Machine-learning estimates, not calculations

molybdenum ditelluride (0001) [P6_3/mmc]/ZnPdF6(0001) [R-3] / ML-r2SCAN+rVV10 / interfacial work of separation 0.53 J/m2
P6/mmm LaCu2(0001) on Pnma Sb2S3(100) / ML-r2SCAN+rVV10 (remark: this method failed a lab check: work of separation) / interfacial work of separation 2.49 J/m2
gold(111) [Fm-3m]/trititanium aluminide (20-21) [P6_3/mmc] / ML-r2SCAN+rVV10 / interfacial work of separation 4 J/m2
ZrRu(100) [Pm-3m]/barium hexafluorogermanate (10-10) [R-3m] / ML-r2SCAN+rVV10 (remark: this method failed a lab check: work of separation) / interfacial work of separation 2.77 J/m2